Estimates for ideal, clean interfaces

| compound | functional | ideal work of separation (W_sep) [J m-2] |
|---|---|---|
| I41/amd WB(001) on I4/m Ti5Se4(110) | estimated r2SCAN+rVV10 | 1.7 |
| PrMg2(111) grown on TiO(20-1) | estimated r2SCAN+rVV10 | 1.8 |